Properties predicted by machine learning for possibly hypothetical materials

## amorphous Ti55C45 oxide
ML-r2SCAN+rVV10 results
remark: a learned potential made the glass
formation energy: -2.8 eV/atom

## amorphous Hf60Si25Ti15 oxide
ML-r2SCAN+rVV10 results
remark: a learned potential made the glass
formation energy: -3.5 eV/atom

## amorphous Ni43N28Al19B10
ML-r²SCAN results
remark: a learned potential made the glass
formation energy: -0.4 eV/atom

## amorphous In54Hf25Sn21 oxide
ML-r2SCAN+rVV10 results
remark: a learned potential made the glass
formation energy: -2.3 eV/atom

## amorphous Si-H (44 at.% H, balance Si, 2.102 g/cm3)
ML-r2SCAN+rVV10 results
remark: a learned potential made the glass
formation energy: 0.2 eV/atom

## amorphous silicon boron oxynitride (B/(Si+B) = 0.46, N/(N+O) = 0.16)
ML-r2SCAN+rVV10 results
remark: a learned potential made the glass
formation energy: -2.4 eV/atom

## amorphous Si<sub>0.59</sub>P<sub>0.23</sub>B<sub>0.11</sub>Al<sub>0.07</sub>O<sub>2.025</sub>
ML-r2SCAN+rVV10 results
remark: a learned potential made the glass
formation energy: -2.8 eV/atom

## amorphous In85Bi8Ga7 oxide
ML-r2SCAN+rVV10 results
remark: a learned potential made the glass
formation energy: -1.8 eV/atom

## amorphous Ge26Nb35Se39
ML-r2SCAN+rVV10 results
remark: a learned potential made the glass
formation energy: -0.5 eV/atom

## amorphous silicon yttrium oxynitride (Y/(Si+Y) = 0.41, N/(N+O) = 0.56)
ML-r2SCAN+rVV10 results
remark: a learned potential made the glass
formation energy: -2.3 eV/atom

## amorphous Sb59La26Al15 oxide
ML-r2SCAN+rVV10 results
remark: a learned potential made the glass
formation energy: -2.3 eV/atom

## amorphous Sc<sub>0.64</sub>Hf<sub>0.36</sub>O<sub>1.68</sub>
ML-r2SCAN+rVV10 results
remark: a learned potential made the glass
formation energy: -3.8 eV/atom

## amorphous lanthanum scandium gallium oxynitride (Sc/(La+Sc+Ga) = 0.33, Ga/(La+Sc+Ga) = 0.27, N/(N+O) = 0.16)
ML-r2SCAN+rVV10 results
remark: a learned potential made the glass
formation energy: -3.0 eV/atom

## amorphous Bi–As (25 at.% Bi and 75 at.% As)
ML-r2SCAN+rVV10 results
remark: a learned potential made the glass
formation energy: 0.0 eV/atom

## amorphous Fe<sub>0.71</sub>W<sub>0.04</sub>P<sub>0.25</sub>
ML-r²SCAN results
remark: a learned potential made the glass
formation energy: -0.1 eV/atom

## amorphous Sn18Ga14Ge8Te60
ML-r2SCAN+rVV10 results
remark: a learned potential made the glass
formation energy: -0.1 eV/atom